Wherever a method is named below, the value is a machine-learned estimate of what it would give, not a calculation or measurement. Some random noise has been added.

The entry for interstitial Zr at the interface of Si(110) with an overlayer of Y (remark: an idealized interface) records the ML-r2SCAN segregation energy per atom (most stable interface position minus a position inside the semiconductor) as about -3.50 eV.
Property: segregation energy (minimum dopant energy over interface sites minus its energy within the semiconductor); system: one Ag atom in an interstitial position at the interface of Hf4CuSi4 (relaxed from COD 7213544) on Si(001) (remark: an idealized interface); ML-r2SCAN value: -2.57 eV.
Question: For Zr3In on Si(001) with a single Cl interstitial at the interface (remark: an idealized interface), what is the interfacial segregation energy in ML-r2SCAN? Answer: about -5.08 eV.
At the ML-r2SCAN level, the interfacial segregation energy (energy at the preferred interface site, taking the semiconductor interior as zero) for an extra Pd atom between lattice sites at the Ge(001) face beneath a layer of Sc3Si5 (AlB2 type with ordered vacancies) (remark: an idealized interface) is -1.8 eV.
At the ML-r2SCAN level, the dopant segregation energy (best interface site relative to the semiconductor interior, negative if the interface is preferred) for the B-on-Si substitution sitting between the NiGa (CsCl type) film and the SiGe(110) surface (remark: an idealized interface) is about 0.1 eV.
For reference, the ML-r2SCAN interface segregation energy (lowest-energy interface site minus semiconductor bulk site) for substitutional As in the interfacial region of AgZn/Si(111) (remark: an idealized interface) is -1.2 eV.
For the amorphous Ga2O3/Si3Ge(001) heterointerface hosting Ga on a host lattice site (remark: an idealized interface; a learned potential made the glass), the interface segregation energy at the ML-r2SCAN level of theory is about 0.4 eV.
ML-r2SCAN predicts the interface segregation energy (lowest-energy interface site minus semiconductor bulk site) for Al substituting for Si at the interface of Si(111) with an overlayer of Zn (hcp) (remark: an idealized interface) to be -0.4 eV.
What does ML-r2SCAN give for the segregation energy (negative when the best interface site is more stable than a site inside the semiconductor) of one In atom in place of a host Si atom at the Pt2Si/Si(111) interface (remark: an idealized interface)? -1.0 eV.
